Machine-learning estimates, not calculations

## zinc-blende GaSb (F-43m), N at a site normally held by Sb with a single Be interstitial as its nearest neighbour
surrogate HSE06 results
binding energy (positive if they attract) (Fermi level at mid-gap): 0.92 eV

## ferroelectric orthorhombic HfO2, In atom occupying a Hf site next to a N_O substitution
estimated HSE06 results
binding energy for In_Hf(-1) + N_O(+3) → In_Hf–N_O(+2): 1.03 eV

## bixbyite In2O3, Y at an In site beside Ca in place of one In atom
ML-estimated HSE06 results
complex binding energy, Ca_In(0) + Y_In(0) → Ca_In–Y_In(0): 0.09 eV

## zinc-blende GaAs, substitutional lanthanum on the gallium sublattice next to magnesium in place of one gallium atom
estimated HSE06 results
binding energy (positive if they attract) (La_Ga(0) + Mg_Ga(-1) → La_Ga–Mg_Ga(-1)): 0.02 eV

## anatase TiO2, nearest-neighbor pair of interstitial nitrogen and a F_i interstitial
ML-predicted HSE06 results
binding energy for all-neutral constituents: 1.65 eV

## rhombohedral LaAlO3 (R-3c), Sr on La's site next to W on La's site
ML-HSE06 results
binding energy (positive if they attract) (Sr_La(-1) + W_La(+2) → Sr_La–W_La(+1)): 0.35 eV

## α-quartz SiO2 (P3221), Na_Si-Li_i pair
ML-HSE06 results
stabilization energy of the pair in Na_Si(-1) + Li_i(+1) → Na_Si–Li_i(0): 2.25 eV

## crystalline InGaZnO4, with Ga and Zn ordered in rows, Ti at a site normally held by In as a nearest neighbour of the B-on-Ga substitution
surrogate HSE06 results
reaction energy gain for B_Ga(+1) + Ti_In(+1) → B_Ga–Ti_In(+2): -0.2 eV

## alpha-Al2O3 (R-3c), single Ni interstitial directly beside Ca at a site normally held by Al
ML-HSE06 results
binding energy of the complex formed via Ca_Al(-1) + Ni_i(0) → Ca_Al–Ni_i(-1): 0.35 eV

## tetragonal SrTiO3 (I4/mcm), nearest-neighbour configuration of Cd at a site normally held by Sr and Al at a site normally held by Sr
ML-predicted HSE06 results
complex binding energy, Al_Sr(+1) + Cd_Sr(0) → Al_Sr–Cd_Sr(+1): 0.04 eV

## C (Fd-3m), vanadium (V, which isn't a vacancy) on C's site next to interstitial Ni
estimated HSE results
binding energy E<sub>b</sub> (positive if bound) for neutral defects: 1.65 eV

## silicon, Ge_Si-Y_Si pair
ML-predicted HSE06 results
neutral complex dissociation energy: 0.19 eV

## rutile SnO2, Sc on Sn's site next to Ti on Sn's site
surrogate HSE06 results
pair binding energy at total charge 0: 0.43 eV

## 4H-SiC, Ga_Si-Sb_C pair
ML-estimated HSE06 results
Fermi-level-dependent binding energy at the conduction band's bottom: 0.56 eV

## monoclinic ZrO2, single Be atom replacing Zr as a nearest neighbour of the Al_Zr substitutional defect
ML-estimated HSE06 results
energy gain upon Al_Zr(0) + Be_Zr(0) → Al_Zr–Be_Zr(0): 1.41 eV

## wurtzite ZnO (P63mc), substitutional N on the O site adjacent to the Na_i defect
estimated HSE06 results
energy lowering upon pairing, N_O(+3) + Na_i(+1) → N_O–Na_i(+4): -1.15 eV

## wurtzite GaN, nearest-neighbour pair of substitutional Nb on the Ga site and the Ga monovacancy
ML-estimated HSE06 results
binding energy when E_F lies at the valence band's top: 0.16 eV

## bulk 2H-MoS2, F at a S site paired with Ge on the Mo site
estimated HSE06 results
binding energy of the neutral pair: 1.34 eV

## diamond-cubic Ge (Fd-3m), Sn on Ge's site next to interstitial Cu
surrogate HSE06 results
Fermi-level-dependent binding energy at the valence band's top: 0 eV

## cubic Sc2O3 (Ia-3), Al_Sc-Sn_Sc pair
ML-HSE06 results
pair binding energy (Al_Sc(0) + Sn_Sc(+1) → Al_Sc–Sn_Sc(+1)): 0.11 eV

## β-Ga2O3, 1NN complex of one Sn atom in place of a host Ga atom with the K_i defect
surrogate HSE06 results
fixed-charge binding energy (q = +2): -0.38 eV

## rutile GeO2 (P42/mnm), S_O-Sc_Ge pair
estimated HSE06 results
binding energy associated with S_O(+4) + Sc_Ge(+1) → S_O–Sc_Ge(+5): 3.1 eV

## wurtzite BeO, W on Be's site next to a vacancy of O
ML-predicted HSE06 results
neutral-state association energy: 3.24 eV

## zinc-blende InP (F-43m), Ga on In's site next to Sn on In's site
ML-estimated HSE06 results
binding energy (attraction positive) for Ga_In(0) + Sn_In(+1) → Ga_In–Sn_In(+1): 0 eV

## HfZrO4 (Pc), first-neighbour pair formed by Ge occupying one Hf site and B occupying one Hf site, an ordered alloy
ML-predicted HSE06 results
fixed-charge binding energy for B_Hf(-1) + Ge_Hf(-2) → B_Hf–Ge_Hf(-3): 0.46 eV

## wurtzite AlN (P63mc), substitutional Mn on the Al site directly beside O substituting for N
estimated HSE06 results
defect-pair binding energy for Mn_Al(+1) + O_N(+1) → Mn_Al–O_N(+2): -0.46 eV

## cuprite Cu2O, Sc-on-Cu substitution and the Ge-on-Cu substitution side by side
ML-estimated HSE06 results
defect-pair binding energy for Ge_Cu(+1) + Sc_Cu(+1) → Ge_Cu–Sc_Cu(+2): -0.18 eV

## ceria (CeO2), nearest-neighbor pair of hafnium substituting for cerium and gallium on the cerium site
ML-predicted HSE06 results
binding energy of the pair in charge state 0: 0.41 eV

## hexagonal La2O3 (P-3m1), V_La-C_i complex
ML-HSE06 results
binding energy of the neutral pair: 7.32 eV

## alpha-SnO (P4/nmm), Mo on Sn's site next to Sc on Sn's site
estimated HSE06 results
reaction energy gain for Mo_Sn(+2) + Sc_Sn(-1) → Mo_Sn–Sc_Sn(+1): 0.6 eV

## sinoite (Si2N2O), complex of Be occupying one Si site and the Si_N substitutional defect at nearest-neighbour separation
ML-HSE06 results
binding energy (positive if they attract) (Be_Si(+1) + Si_N(+2) → Be_Si–Si_N(+3)): 6.71 eV